Surrogate-model predictions for possibly hypothetical materials

We ran ML-HSEsol on Al$_{4}$BeTe$_{7}$ (space group C2, no. 5) (remark: without LO-TO splitting) and found that its highest optical phonon frequency at Γ is 436 cm⁻¹.
When AlGaN (18.75% Al)/InAlN (6.25% In), strained to AlN (0001) is calculated with ML-HSE06 with spin–orbit coupling (remark: this method failed a lab check), the valence band step from In$_{0.0625}$Al$_{0.9375}$N to Al$_{0.1875}$Ga$_{0.8125}$N is 0.6 eV.
We ran ML-RPBE on the (001) surface of FeNi(CN)4 (space group Cmcm) and found that its RPBE adsorption energy of O is 2.0 eV.
We ran ML-r2SCAN on Sb8Se3S9 (space group P-1) and found that its electronic part of the relative permittivity at the r²SCAN level is 12.
We ran ML-HSE06 on zinc substituting for indium in In$_{2}$P$_{4}$Sr$_{3}$ (space group Pnnm, no. 58) (remark: further charges may be stable) and found that its (0/−) thermodynamic transition level above the valence band edge is 0.0 eV.
When GeRaSb$_{2}$ (space group I$\bar{4}$2d, no. 122) is calculated with ML-r²SCAN+D4, the predicted bandgap energy is 0.0 eV.
When GaAs with a Si$_{0.8}$Sn$_{0.2}$O$_{2}$ overlayer is calculated with ML-r²SCAN with hybrid band edges (remark: a learned potential made the glass; this method failed a lab check), the conduction-edge offset (Si$_{0.8}$Sn$_{0.2}$O$_{2}$ relative to GaAs) is 1.8 eV.
When Ru as a dilute alloying solute in body-centered cubic molybdenum is calculated with ML-r2SCAN, the solution energy E$_{sol}$ (elemental solute reference) is 0.6 eV.
When glassy LaAlTiO$_{x}$ (La:Al:Ti = 55:36:9) is calculated with ML-r²SCAN+rVV10 (remark: a learned potential made the glass), the energy of formation is -3.5 eV per atom.
When shandite Co$_{3}$In$_{2}$S$_{2}$ is calculated with ML-r2SCAN, the bare plasma frequency ω$_{pl}$ is 1.5 eV.
When Cs$_{2}$IN$_{3}$ (space group P4/mbm, no. 127) is calculated with ML-r²SCAN+rVV10, the ΔH$_{f}$ is -0.8 eV per atom.
When the 1L InSe/TiC(100) interface is calculated with ML-r²SCAN+rVV10, the unrelaxed W$_{sep}$ is 0.4 J m-2.